Surrogate-model predictions

Interstitial Ge with charge -2 in YF3 (Pnma) (orthorhombic) was studied in ML-estimated r2SCAN, where its rate-limiting migration barrier equals 0.92 eV.
The C_P-Hf_In pair in zinc-blende InP (F-43m) was studied in ML-predicted HSE06, where its binding energy at E_F = mid-gap equals 0.42 eV.